Compound; Space group; Functional; Remark; Result
melt-quenched amorphous Te₅₄As₃₃Si₁₃; -; ML-r²SCAN with HSE06's shift; "a learned potential made the glass; this method failed a lab check"; predicted Tauc gap 0.86 eV
Ag(111) on YF3(001) (β-YF3 structure); -; ML-r²SCAN+rVV10 with HSE06 band edges; -; φBn 4.49 eV
Na2FeF5; C2/c; ML-r²SCAN+U, with HSE06's ε∞; -; ε(0) 6.6
melt-quenched amorphous BaO-TiO₂-GeO₂-SiO₂ (32 mol% TiO₂, 12 mol% GeO₂ and 8 mol% SiO₂, balance BaO); -; ML-r²SCAN with HSE06's shift; "a learned potential made the glass; this method failed a lab check"; predicted Tauc gap 4.84 eV